# A fitted model's guesses for possibly hypothetical materials (not simulated directly)

Compound; Symmetry; Functional; Static dielectric constant ε0
tetragonal YAgTe2; P-421m; ML-r2SCAN and r2SCAN+rVV10; 17
monoclinic Ca13Al4Sb2Si2O28; C2/m; ML-r2SCAN+U and HSE06; 18
tetragonal LiNH2; I-4; ML-r2SCAN; 5.2
In3GaO6; Pnma; ML-r2SCAN; 13
tetragonal PbBiSnNbO7; P41; ML-r2SCANh; 48
monoclinic LiZnBSe3; Cc; ML-r2SCAN; 8
FeTiO3; P1; ML-r2SCAN+U and HSE06; 21
monoclinic Hg2WMoO8; Pc; ML-r2SCAN; 18
Na3HfNbSi3O12; Cc; ML-HSE06; 13
BaSrCu2S3; P21/m; ML-r2SCAN and r2SCAN+rVV10; 13
monoclinic CsRb(SH)(SeH); Pm; ML-r2SCAN; 6.4
trigonal BeZn7Bi2Te2Se9; P3m1; ML-r2SCAN and r2SCAN+rVV10; 14
orthorhombic BeSc2Se4; Pnma; ML-r2SCAN and HSE06; 14
monoclinic Te3Se; C2; ML-r2SCAN and r2SCAN+rVV10; 36
SrAl2S4; Cccm; ML-r2SCAN and HSE06; 8
trigonal CaSiTeO6; P-31c; ML-r2SCAN; 9
tetragonal ZnNi2F6; P42/mnm; ML-r2SCAN+U and HSE06; 5.6
tetragonal Na7SbO6; P42/m; ML-r2SCANh; 8
Ca2Cd3Hg3S8; P-1; ML-r2SCAN+rVV10; 12
hexagonal ScTbO3; P63/mmc; ML-r2SCAN; 22
SmB3O6; C2/c; ML-r2SCAN; 9
CsScZnTe3; Cmcm; ML-r2SCAN and r2SCAN+rVV10; 14
tetragonal B2AsN; P-4m2; ML-r2SCAN; 9
TbFe2O4Br; P4/mmm; ML-r2SCAN; 19
orthorhombic ScLa7O12; I212121; ML-r2SCAN and HSE06; 18
orthorhombic ZnBe2S3; Fdd2; ML-r2SCAN; 8
monoclinic KFe(SeO4)2; C2/m; ML-r2SCAN+U and HSE06; 9
monoclinic Mg7Zr2AlBO14; P21/c; ML-r2SCAN; 13
monoclinic C11H13NO; P21; ML-r2SCAN; 3.7
monoclinic Tl2NpGeSe4; P2/m; ML-r2SCAN and r2SCAN+rVV10; 45
monoclinic Au2CdSiTe4; C2/c; ML-r2SCANh; 11
orthorhombic SrSn2Te3; Immm; ML-r2SCAN and r2SCAN+rVV10; 135